Learned estimates of DFT results for real and hypothetical materials:

| Formula | Symmetry | System | Method | Remark | Result |
|---|---|---|---|---|---|
| CdHg3Ge4As6N2 | Cmm2 | - | ML-r²SCAN | - | bulk modulus K 66 GPa |
| ZnSb2O4 (zinc antimonite) | P4_2/mbc, no. 135 | (110) surface plane | ML-r²SCAN | - | ΔE_ads(OH) at the r²SCAN level 1.5 eV |
| Fm-3m Al(100) on a P-3m1 Ba3MgNb2O9(01-11) substrate | - | - | ML-r²SCAN+rVV10 | this method failed a lab check | ideal work of separation 1.4 J/m2 |
| CdTe–Zn0.125Cd0.875Se0.25Te0.75 heterointerface on a (001) MgSe0.3125Te0.6875 substrate | - | - | ML-HSE06 + SOC | this method failed a lab check | valence-band edge of the first layer above that of the second layer 0.2 eV |
| In0.5Al0.125Ga0.375As–CdS heterointerface on a (001) In0.3125Al0.6875As substrate | - | - | ML-HSE06 + SOC | this method failed a lab check | conduction-band edge of the second layer above that of the first layer -0.2 eV |
| Pd2 Sc2 Tl1 W1(110) slab | I4/mcm, no. 140 | - | ML-r²SCAN | - | ΔE_S* (r2SCAN) -3.0 eV |
| Ni (nickel) | - | single vanadium impurity atom | ML-r²SCAN | - | solution energy relative to the elemental solute -0.9 eV |
| Ca3UO6 (tricalcium uranate) | P2_1/c, no. 14 | (11-3) surface plane | ML-r²SCAN+rVV10 | - | surface energy per unit area 1.3 J/m2 |
| Cr14 Sc3(311) slab | Fddd, no. 70 | - | ML-RPBE | - | C adsorption energy (RPBE) 0.4 eV |
| La2 Mn1 O19 P2 V6 | P2_1/c, no. 14 | calculated at 300 K | ML-r²SCAN+U | - | isotope-pure lattice thermal conductivity (LTC) 2.0 W m-1 K-1 |
| Si0.68Sr0.32Ox glass | - | - | an ML model of a learned potential | - | ρ_mass 3.0 g cm⁻³ |
| FeSn/ZnTe(110) interface | - | - | ML-r²SCAN | - | specific interfacial energy 1.4 J/m2 |
| Cd(10-10)–MoSSe monolayer (Se side down) interface | - | - | ML-r²SCAN+rVV10 | - | work of separation without relaxation 0.4 J/m2 |
| Mg4B6O12Te | I-43m | (100) surface, from the bulk band edges | ML-r²SCAN+rVV10 | - | VBM depth below vacuum 7.3 eV |
| Y(SH)2I | P21/m | (31-1) surface, from the bulk band edges | ML-HSE06 | - | VBM depth below vacuum 6.4 eV |
| As1 Na1 O5 Ti1(100) slab | C2/c, no. 15 | - | ML-r²SCAN | - | surface energy per unit area 0.6 J/m2 |
| Si0.58B0.33Zr0.09Ox glass | - | - | ML-r²SCAN with HSE06's shift | a learned potential made the glass; this method failed a lab check | predicted Eg (Tauc) 6.3 eV |
| Y5Ir4In | P4/mmm | - | ML-r²SCAN | - | plasma energy ħω_p 3.9 eV |
| Ca3PrNdSb3F21 | Pbcm | - | ML-HSE06 | 4f levels left out | predicted band gap Eg 6.2 eV |
| NiBiAs | Pmn21 | - | ML-r²SCAN | - | plasma energy ħω_p 4.8 eV |
| Na13Ba2 | P-1 | - | ML-r²SCAN+rVV10 | - | ΔEf 0.0 eV atom⁻¹ |
| Ag1 Ge2 Mg11 Y2 | F-43m, no. 216 | - | ML-r²SCAN | - | bulk modulus K 50 GPa |
| La3HfPt4PbTl3 | P-43m | - | ML-r²SCAN | - | predicted band gap Eg 0.0 eV |
| Sr2AlGeP | P21/m | In on Al's site, in the growth that favours it most | ML-r²SCAN+rVV10 with HSE06 band edges | further charges may be stable | formation energy for EF in the middle of the band gap 0.3 eV |